Values estimated by a neural network for known or invented materials (not calculations).

- hexagonal InHBr₂ [P622]: ML-r2SCAN+U+rVV10 effective mass of holes 1.47 m₀
- CsBiCuCl6 [C2]: ML-r2SCAN+rVV10 effective mass of holes 13.9 m₀